Properties predicted by machine learning.

ML-HSE06 run on Mn2VH6 (manganese vanadium hydride) in C2/m, no. 12 finished: predicted bandgap = 0.54 eV
ML-HSE06+D3 run on LiBeSb in P63mc finished: predicted bandgap = 1.18 eV